{"formula": "Cu2Rh6Y", "sg": "C2/m", "xc": "ML-r2SCAN", "intraband plasma frequency [eV]": 3.54}
{"formula": "AlCu6Eu3Mg6Si", "sg": "I-4m2, tetragonal", "xc": "ML-r2SCAN", "intraband plasma frequency [eV]": 3.34}
{"formula": "As3Sc8SeTe4", "sg": "R-3m, rhombohedral", "xc": "ML-r2SCAN+rVV10", "intraband plasma frequency [eV]": 3.13}
{"formula": "C2ClGeTa4", "sg": "P2_1/m, monoclinic", "xc": "ML-r2SCAN", "intraband plasma frequency [eV]": 3.80}
{"formula": "YAu2In", "sg": "Fm-3m", "xc": "ML-r2SCAN", "intraband plasma frequency [eV]": 6.51}
{"formula": "Au3BiLa10Pd4Zn6", "sg": "P-42m, tetragonal", "xc": "ML-r2SCAN", "r2SCAN plasma frequency [eV]": 2.41}
{"formula": "AuCaSr", "sg": "C2/m, monoclinic", "xc": "ML-r2SCAN+rVV10", "intraband plasma frequency [eV]": 3.39}
{"formula": "La3Mg2Pd2Si4", "sg": "Immm, orthorhombic", "xc": "ML-r2SCAN", "intraband plasma frequency [eV]": 2.57}
{"formula": "Al4BaCa3Sr", "sg": "Pmc2_1, orthorhombic", "xc": "ML-r2SCAN", "intraband plasma frequency [eV]": 2.04}
{"formula": "AgAu2Mg18Ni6", "sg": "Pccm, orthorhombic", "xc": "ML-r2SCAN", "intraband plasma frequency [eV]": 4.34}
{"formula": "Ag4Au4Ge", "sg": "I4/mmm, tetragonal", "xc": "ML-r2SCAN", "intraband plasma frequency [eV]": 6.30}
{"formula": "Ir3Mg2Ni3Pd12Sc12", "sg": "Pmma, orthorhombic", "xc": "ML-r2SCAN", "intraband plasma frequency [eV]": 3.54}
{"formula": "CaCdCu", "sg": "Pnma, orthorhombic", "xc": "ML-r2SCAN", "intraband plasma frequency [eV]": 4.69}
{"formula": "Bi2LaPt", "sg": "P2_1/m, monoclinic", "xc": "ML-r2SCAN", "intraband plasma frequency [eV]": 3.54}
{"formula": "B3MnMo", "sg": "Cmcm, orthorhombic", "xc": "ML-r2SCAN", "intraband plasma frequency [eV]": 3.93}
{"formula": "Co7In3Ir2Mg21Y3", "sg": "R-3m, rhombohedral", "xc": "ML-r2SCAN", "intraband plasma frequency [eV]": 2.33}
{"formula": "GaIn3Pd3V5", "sg": "C2/m, monoclinic", "xc": "ML-r2SCAN", "intraband plasma frequency [eV]": 2.13}
{"formula": "AuNb2Pd", "sg": "P4/mmm, tetragonal", "xc": "ML-r2SCAN", "intraband plasma frequency [eV]": 6.21}
{"formula": "Al8B3Pd5Sr", "sg": "P-3c1, trigonal", "xc": "ML-r2SCAN", "intraband plasma frequency [eV]": 4.09}
{"formula": "La4Ru2Zn3", "sg": "C2/m, monoclinic", "xc": "ML-r2SCAN", "intraband plasma frequency [eV]": 2.71}
{"formula": "SrRhAg", "sg": "I-4m2", "xc": "ML-r2SCAN", "intraband plasma frequency [eV]": 2.96}
{"formula": "CuRu5", "sg": "Cm, monoclinic", "xc": "ML-r2SCAN", "intraband plasma frequency [eV]": 4.87}
{"formula": "Ga3SiY2", "sg": "Fmmm, orthorhombic", "xc": "ML-r2SCAN", "intraband plasma frequency [eV]": 3.98}
{"formula": "N3Si3Ti10", "sg": "R-3m, rhombohedral", "xc": "ML-r2SCAN", "intraband plasma frequency [eV]": 2.40}